Learned estimates of DFT results (not simulated directly)

- Ta4Au2CN (P-3m1): ML-r2SCAN meta-GGA minimum reflectance of the dip 48 %